Recall that the ML-estimated band gap of Ba₃Y₂(PS₄)₄ is 3.5 electron volts.